Surrogate-model predictions

ML-predicted HSE06 gives the Cd_W–Ge_W center in 2H-tungsten(IV) sulfide (remark: shallow levels aren't counted) a trap level E_t − E_v (0/-1) of 0.32 eV.